Estimated by a model fitted to DFT

| compound | theory | remark | interfacial work of separation [J/m²] |
|---|---|---|---|
| TiSi<sub>2</sub>(111) [Fddd]/Sc<sub>3</sub>InN(100) interface | estimated r2SCAN+rVV10 | - | 2.48 |
| Ce(111)–Ca-terminated CaSnO<sub>3</sub>(010) interface | estimated r2SCAN+rVV10 | this method failed a lab check: a work of adhesion's change between two substrates | 1.6 |
| F-43m GaAs(110) on F-43m GaN(110) | estimated r2SCAN+rVV10 | - | 1.26 |
| Cmcm CaAg(001) on Pm-3m CoAl(110) | estimated r2SCAN+rVV10 | - | 2.16 |
| TiTc(100)/MoB(001) interface | estimated r2SCAN+rVV10 | - | 5.91 |
| Ir<sub>4</sub>Si<sub>5</sub>(001)/ZrSi(010) interface | estimated r2SCAN+rVV10 | - | 3.19 |
| VB<sub>2</sub>(10-12)/YSb(100) interface | estimated r2SCAN+rVV10 | - | 2.55 |
| Cu<sub>3</sub>Sn(021)/Cr(110) interface | estimated r2SCAN+rVV10 | - | 3.32 |